Estimated by a model fitted to DFT

compound & system & functional & remark & +3/+1 thermodynamic level (from VBM) [eV] \\
\hline
monoclinic HfO2 & Se replacing an O atom next to substitutional Ta on the Hf sublattice & estimated HSE06 & shallow levels aren't counted & 1.56 \\